Surrogate-model predictions

ML-HSE06 predicts that Na incorporated on the B sublattice complexed with a K interstitial in c-boron nitride has a binding energy (positive if they attract) (Na_B(-2) + K_i(+1) → Na_B–K_i(-1)) of 2.23 eV.
estimated HSE06 gives the Al vacancy complexed with a vanadium interstitial in wurtzite aluminum nitride a binding energy (positive if they attract) (v_Al(0) + vanadium_i(+2) → v_Al–vanadium_i(+2)) of 4.62 eV.
estimated HSE06 gives Y incorporated on the Ti sublattice complexed with the Ti vacancy in tetragonal STO [I4/mcm, no. 140] a binding energy (positive if they attract) (Fermi level at the host's own trapped hole's level) of 0.13 eV.
ML-HSE06 predicts that Lu incorporated on the Si sublattice complexed with P incorporated on the Si sublattice in beta-silicon nitride has a binding energy (positive if they attract) (Fermi level at the valence band's top) of 0.41 eV.
surrogate HSE06 gives Mg incorporated on the Zn sublattice complexed with a F interstitial in B4 zinc oxide a binding energy (positive if they attract) (Mg_Zn(0) + F_i(-1) → Mg_Zn–F_i(-1)) of 0.3 eV.
ML-predicted HSE06 predicts that As incorporated on the O sublattice complexed with P incorporated on the Zn sublattice in IGZO (InGaZnO4) [P2/m, no. 10] (an ordered alloy) has a binding energy (positive if they attract) (between neutral defects) of 2.07 eV.
estimated HSE06 gives As on C's site next to interstitial Cl in 3C-SiC [F-43m] a binding energy (positive if they attract) (between neutral defects) of 0.94 eV.
estimated HSE06 gives Ba incorporated on the Ti sublattice complexed with Y incorporated on the Ti sublattice in anatase titanium dioxide a binding energy (positive if they attract) (Fermi level at the conduction band's bottom) of -0.1 eV.
surrogate HSE06 gives the O vacancy complexed with a Be interstitial in ferroelectric orthorhombic hafnia a binding energy (positive if they attract) (v_O(-2) + Be_i(0) → v_O–Be_i(-2)) of 1.38 eV.
ML-HSE06 predicts that F incorporated on the O sublattice complexed with Se incorporated on the O sublattice in HZO (HfZrO4) [Pc, no. 7] (an ordered alloy) has a binding energy (positive if they attract) (F_O(+1) + Se_O(+4) → F_O–Se_O(+5)) of -0.36 eV.
ML-HSE06 gives P incorporated on the O sublattice complexed with Zn incorporated on the Al sublattice in alpha-aluminum oxide a binding energy (positive if they attract) (P_O(+1) + Zn_Al(-1) → P_O–Zn_Al(0)) of 0.95 eV.
ML-predicted HSE06 gives a Cu interstitial complexed with a F interstitial in diamond cubic silicon a binding energy (positive if they attract) (Fermi level at the valence band's top) of -0.2 eV.
ML-predicted HSE06 predicts that Ge incorporated on the Ga sublattice complexed with La incorporated on the Ga sublattice in zinc-blende gallium arsenide [F-43m, no. 216] has a binding energy (positive if they attract) (Ge_Ga(+1) + La_Ga(0) → Ge_Ga–La_Ga(+1)) of 0.06 eV.
estimated HSE06 predicts that S incorporated on the O sublattice complexed with Sc incorporated on the In sublattice in bixbyite indium(III) oxide has a binding energy (positive if they attract) (between neutral defects) of -0.05 eV.
ML-predicted HSE06 gives Nb on Ga's site next to a vacancy of Ga in β-Ga2O3 [C2/m] a binding energy (positive if they attract) (Nb_Ga(+2) + v_Ga(-2) → Nb_Ga–v_Ga(0)) of 2.26 eV.
surrogate HSE06 predicts that Y on Ca's site next to interstitial Be in CaF2 [Fm-3m] has a binding energy (positive if they attract) (Y_Ca(+1) + Be_i(+2) → Y_Ca–Be_i(+3)) of -0.9 eV.
ML-HSE06 gives Ti incorporated on the Zr sublattice complexed with W incorporated on the Zr sublattice in monoclinic zirconium dioxide [P21/c, no. 14] a binding energy (positive if they attract) (Ti_Zr(-1) + W_Zr(0) → Ti_Zr–W_Zr(-1)) of 0.07 eV.
estimated HSE06 gives O incorporated on the Se sublattice complexed with a Cu interstitial in 2H-tungsten diselenide a binding energy (positive if they attract) (between neutral defects) of 0.07 eV.
ML-estimated HSE06 predicts that Ta incorporated on the Zn sublattice complexed with a Cr interstitial in zinc-blende ZnS has a binding energy (positive if they attract) (Ta_Zn(+1) + Cr_i(0) → Ta_Zn–Cr_i(+1)) of 0.55 eV.
ML-predicted HSE06 predicts that a substitutional Bi dopant complexed with a substitutional K dopant in diamond-cubic germanium has a binding energy (positive if they attract) (between neutral defects) of 1.29 eV.
ML-estimated HSE06 gives Lu incorporated on the W sublattice complexed with Ta incorporated on the W sublattice in tungstenite (tungsten disulfide) [P63/mmc, no. 194] a binding energy (positive if they attract) (Lu_W(-1) + Ta_W(-1) + h⁺ → Lu_W–Ta_W(-1)) of -0.18 eV.
ML-predicted HSE06 predicts that Cl on Sb's site next to Mg on Ga's site in zinc-blende GaSb [F-43m] has a binding energy (positive if they attract) (Fermi level at mid-gap) of 1.14 eV.
ML-estimated HSE06 predicts that Na incorporated on the Al sublattice complexed with a Na interstitial in zinc-blende aluminum arsenide [F-43m, no. 216] has a binding energy (positive if they attract) (between neutral defects) of 2.39 eV.
ML-HSE06 predicts that Si incorporated on the In sublattice complexed with W incorporated on the Ga sublattice in CuAu-I ordered InGaAs2 (an ordered alloy) has a binding energy (positive if they attract) (Si_In(+1) + W_Ga(+1) → Si_In–W_Ga(+2)) of -0.27 eV.